Estimates for ideal, clean interfaces

surrogate r2SCAN+rVV10 run on Ta₂N(112̄1̄) (P3̄1m) grown on Pd(111) (Fm3̄m) finished: work of separation = 4.65 J/m²
surrogate r2SCAN+rVV10 run on Pd₄S(100) (P4̄2₁c) grown on NiF₂(100) (P4₂/mnm) (remark: this method failed a lab check: work of separation) finished: work of separation = 0.76 J/m²
surrogate r2SCAN+rVV10 run on Au(110) (Fm3̄m) grown on TiB(001) (Pnma) finished: work of separation = 3.55 J/m²
surrogate r2SCAN+rVV10 run on I41/amd LuVO4(100) on P63/mmc SrIn2P2(0001) finished: work of separation = 0.9 J/m²
surrogate r2SCAN+rVV10 run on Fd-3m LuIr2(110) on I-43d Bi4Ge3O12(110) (remark: this method failed a lab check: work of separation) finished: work of separation = 2.52 J/m²
surrogate r2SCAN+rVV10 run on Cs₂S(001) (Pnma) grown on BiOBr(001) (P4/nmm) finished: work of separation = 0.31 J/m²
surrogate r2SCAN+rVV10 run on ZrN(100) (Fm3̄m) grown on Ir₃Si(001) (I4/mcm) finished: work of separation = 3.56 J/m²
surrogate r2SCAN+rVV10 run on I4/mcm Co2B(211) on P6/mmm TaB2(10-11) finished: work of separation = 3.97 J/m²
surrogate r2SCAN+rVV10 run on Al(111) on a PdSi(011) substrate (remark: this method has passed no lab check, and failed one on pairs that react) finished: work of separation = 2.12 J/m²
surrogate r2SCAN+rVV10 run on MgH₂(100) (P4₂/mnm) grown on AuBr(001) (P4₂/ncm) finished: work of separation = 0.13 J/m²
surrogate r2SCAN+rVV10 run on Hf₃Ge₂(110) (P4/mbm) grown on Sr₂Sn(100) (Pnma) (remark: this method failed a lab check: work of separation) finished: work of separation = 1.67 J/m²
surrogate r2SCAN+rVV10 run on Fe(110) on ZrC(001) (rock salt structure) (remark: this method has passed no lab check, and failed one on pairs that react) finished: work of separation = 3.16 J/m²
surrogate r2SCAN+rVV10 run on P-62m TaN(11-20) on Fm-3m ScAs(100) finished: work of separation = 1.08 J/m²
surrogate r2SCAN+rVV10 run on Co(100) (Fm3̄m) grown on Nb₆C₅(110) (C2/m) finished: work of separation = 3.71 J/m²
surrogate r2SCAN+rVV10 run on FePt(100) (P4/mmm) grown on LaZn(100) (Pm3̄m) finished: work of separation = 3.67 J/m²
surrogate r2SCAN+rVV10 run on SiC₂N₄(100) (Pn3̄m) grown on P(010) (Cmce) finished: work of separation = 0.25 J/m²